| Compound | Symmetry | Functional | Remark | Predicted energy gap [eV] |
|---|---|---|---|---|
| Co11CuO16 | P2/m | ML-HSE06 | - | 2.05 |
| Mo8Nd16O47S | P1 | ML-HSEsol | 4f levels left out | 3.02 |
| Sn4Pt3Se4 | P1 | ML-HSE06 | - | 0.16 |
| FeRhLuSbO7 | Pm | ML-G0W0 with spin-orbit coupling | - | 2.28 |
| TiMgSb2O8 | Cmm2 | ML-HSE06 | - | 3.48 |
| Ga2Sr3Te6 | C2/c | ML-HSE06 | - | 1.82 |
| TiCaCs2S4 | Pnma | ML-HSE06 | - | 3.42 |
| SnHgCs2S4 | C2/c | ML-HSE06 with spin-orbit coupling | - | 2.60 |
| AlSrClO6 | P-31c | ML-HSE06 | - | 5.34 |
| BiAgOSe | Pcca | ML-HSE06 | - | 1.47 |
| Pd12RhCo3 | P4/mmm | ML-HSE06 | - | 0.00 |
| Be4ZnS5 | P63mc | ML-HSEsol | - | 3.98 |
| CdK2SiO4 | Pca21 | ML-HSE06 | - | 4.29 |
| In3TlTe2S4 | C2221 | ML-HSE06 | - | 1.51 |
| PrCo4SiGe2 | P-3m1 | ML-HSE06 | 4f levels left out | 0.00 |
| Rh3Tl2LiF12 | R-3m | ML-HSE06 | - | 3.20 |
| FeCoSi2O6 | P21/c | ML-HSE06 | - | 3.42 |
| CdIn2Ge2O8 | P-1 | ML-HSE06 | - | 3.26 |
| Sn4In4TaP3O24 | P21 | ML-HSE06 | - | 3.76 |
| HfIn7O12 | R-3 | ML-HSE06 | - | 0.00 |
| Ga2AuCu4 | Immm | ML-HSE06 | - | 0.00 |
| Ca2BiCd2Si2O8(AsO4) | P21 | ML-HSE06 | - | 4.58 |
| Ag3AsSe3 | R3c | an ML model of an optimally tuned hybrid with spin-orbit coupling | - | 1.55 |
| Ga2BaGeS6 | P3 | ML-DD-r2SCANH with spin-orbit coupling | - | 3.99 |
| C10H10N2S6Be | C2/c | ML-HSE06 | - | 2.88 |
| LuH15C9N5Cl5 | P1 | ML-HSE06 | - | 5.03 |
| V3N6O20 | R32 | ML-HSE06 | - | 2.24 |
| TlCdBr2F | P21/m | ML-HSE06 | - | 3.93 |
| LiMnIF6 | P321 | ML-HSE06 | - | 3.70 |
| AlNa2IO6 | R3 | ML-GW (G0W0 from r2SCAN) | - | 5.93 |
| Cu2K3Br7 | I4/mmm | ML-HSE06 | - | 0.00 |
| Ti2H9AgN2O2 | P21/c | ML-HSE06 | - | 2.27 |